Neural-network predictions for materials that may not exist (not simulated directly)

ML-r²SCAN run on RhWO₃ (112̄0) in P6₃/mmc finished: specific surface energy = 1.42 J m-2